Estimates for ideal, clean interfaces

Fdd2 Ba3P4(110) on P3m1 CuScS2(11-20) was studied in surrogate r²SCAN+rVV10, where its work of separation equals 1.15 J/m².
Within surrogate r²SCAN+rVV10, D03 Fe3Si(110) on top of cubic SrTl(111) is found to have a work of separation of 1.74 J/m².
I4/mmm Pt2Si(112) on P-4m2 Si3Ge(112) [diamond structure (110)] was studied in surrogate r²SCAN+rVV10 (remark: this method failed a lab check: work of separation), where its work of separation equals 2.92 J/m².
Pu2C3-type Y2C3(100) on top of tetragonal Ba2ZrO4(001) was studied in surrogate r²SCAN+rVV10 (remark: this method failed a lab check: work of separation), where its work of separation equals 1.01 J/m².
Within surrogate r²SCAN+rVV10, B1 TbTe(100) on top of hexagonal MoSe2(0001) (remark: this method failed a lab check: work of separation) is found to have a work of separation of 0.56 J/m².
pyrite-type PdAs2(100) on top of hexagonal Ru2B3(10-11) was studied in surrogate r²SCAN+rVV10, where its work of separation equals 2.52 J/m².
cubic Ge(110) on top of rhombohedral NaTlO2(10-14) was studied in surrogate r²SCAN+rVV10, where its work of separation equals 1.02 J/m².
Within surrogate r²SCAN+rVV10, bct In(101) on top of hexagonal Tm(0001) is found to have a work of separation of 2.4 J/m².
Within surrogate r²SCAN+rVV10, α-Co2Si(001) on top of tetragonal Ta5Si3(110) is found to have a work of separation of 4.5 J/m².
Within surrogate r²SCAN+rVV10, body-centered cubic Nb(110) on top of monoclinic CoGe(110) is found to have a work of separation of 4.19 J/m².
Within surrogate r²SCAN+rVV10, Fm-3m Pt(100) on Pm-3m ScAl3(100) is found to have a work of separation of 6.44 J/m².
orthorhombic TiGe2(111) on top of hexagonal Nb2AlC(0001) was studied in surrogate r²SCAN+rVV10, where its work of separation equals 3.91 J/m².